Y6Mn3Al13Ir4Rh12 (Ibam, #72) by ML-r²SCAN → root mean square (RMS) electron velocity on the Fermi surface 2.76 ×10⁵ m/s